Neural-network predictions:

Task: estimate the ML-r²SCAN + spin-orbit coupling result for B20H16Cl6P4O4 (P-1, No. 2).
Answer: valence spin splitting coefficient α 0.0000 eV Å

Q: What does ML-r²SCAN + spin-orbit coupling give for Cs2RuBr6 (Fm-3m)?
A: The valence spin splitting coefficient α is 0.0000 eV Å.